Yb2ZnCu6OsO14 in R-3 | ML-DFT-HSE06 | estimated E_gap 0.97 eV